Surrogate-model predictions

Crystal  Space group  System  Method  Result
o-HfO2  Pca21  single Na interstitial and substitutional C on the O site on neighbouring sites  ML-estimated HSE06  binding energy at E_F = the conduction band's bottom 0.24 eV
SiC  -  I_Si–V_Si pair [-1], 3C  estimated r2SCAN  migration barrier 4.53 eV
wurtzite GaN  -  Ti-on-Ga substitution with a single Sc atom replacing Ga as its nearest neighbour  ML-predicted HSE06  E_B (neutral) 0.13 eV